Surrogate-model predictions (not first-principles results).

Calculations on Mg3Ga2PoO8 (P2/m) with ML-HSE06 yield a predicted energy band gap of 2.82 eV. With ML-r2SCAN+rVV10 with HSE06 band edges, we obtain for F on Te's site in CaAgSbTe3 (P21/m) (in the growth that favours it most) (remark: further charges may be stable) a defect formation energy with EF halfway between the VBM and CBM of 1.61 eV. With ML-r²SCAN, we obtain for Ti2BeSi2Ru (P-6m2, No. 187) a plasma energy ħω_p of 3.44 eV. With ML-r²SCAN, we obtain for Ba2Au4Zn3Bi intermetallic (P-4m2, No. 115) a heat of formation of -0.54 eV per atom.